# Values estimated by a neural network for real and hypothetical materials

cubic SmCu3Al4O12 in Im-3, #204
functional: ML-r²SCAN+U
density: 5.9 g/cm³

tetragonal CaCu4Sc8 in I4/mmm, #139
functional: ML-r2SCAN
interband ε2 (3 eV): 9

orthorhombic La6AuSi2 in Fmmm, #69
functional: ML-r2SCAN
formation energy with spin-orbit coupling: -0.6 eV/atom

orthorhombic Zr2IBr5 in Amm2, #38
functional: ML-r²SCAN with spin–orbit coupling
r2SCAN gap with the coupling: 0.4 eV

a-Zn0.79Ga0.11Ge0.1O1.155
functional: ML-r²SCAN with HSE06's shift
remark: a learned potential made the glass; this method failed a lab check
refractive index at 633 nm: 1.98

monoclinic Cu2Nb3O10 in P21/c, #14, T = 300 K
functional: ML-r2SCAN
isochoric heat capacity: 2.8 MJ/(m³ K)

Ir15AgMn4 in P4/mmm
functional: ML-r2SCAN
Young's modulus: 382 GPa

hexagonal tantalum diboride (10-11) on tetragonal copper indium diselenide (101)
functional: ML-r²SCAN+rVV10
shortest distance across: 2.1 Å

rhombohedral CsVF6 in R-3, #148
functional: ML-r2SCAN
electron mass (in the ab plane): 26 m_e

orthorhombic Hf9ZrAg3Se19 in Pna21, #33
functional: ML-r²SCAN+rVV10
wavelength (dip in reflectance): 502 nm

tetragonal BaInTe4Pd6 in P4/mmm, #123
functional: ML-r²SCAN+rVV10
density: 8.7 g/cm³

tetragonal LiSr2IrO6 in I4/m, #87
functional: ML-r2SCAN
cohesive energy: 4.9 eV/atom

cubic CaZn13 in Fm-3c, #226
functional: ML-r2SCAN
bulk over shear modulus: 1.6

monoclinic BaAu10Sb in C2/m, #12
functional: ML-r2SCAN
mean interband ε2 from 800 to 2500 nm: 47

PbFeVO5 in P-1
functional: ML-HSE06
refractive index: 2.2

hexagonal Zr3GaCoRh2 in P-62m, #189
functional: ML-r2SCAN
Poisson ratio: 0.35

Sc6WTe2 in Pc
functional: ML-r2SCAN
highest phonon frequency: 272 cm-1

cubic scandium monosulfide (100) on trigonal tellurium(10-10)
functional: ML-r²SCAN+rVV10
shortest distance across: 2.9 Å

TaFe2P2Ir in F-43m
functional: ML-r2SCAN
Curie Weiss temperature: 389 K

RhRu2Al6 in Fmmm
functional: ML-r2SCAN
bulk over shear modulus: 1.7

orthorhombic K2MnS2 in Ibam, #72, T = 300 K
functional: ML-r²SCAN+rVV10
median lifetime (heat carriers): 6 ps

monoclinic Sr2LiZrB6PO15 in C2, #5, T = 300 K
functional: ML-r²SCAN+U
frequency below which heat is carried (90%): 260 cm-1

monoclinic ScGa2MoO6 in C2/c, #15
functional: ML-r²SCAN+U
gap slope with pressure: 15 meV/GPa

tetragonal Fe6IrAu in P4/mbm, #127
functional: ML-r2SCAN
reflectance (450 nm): 53 %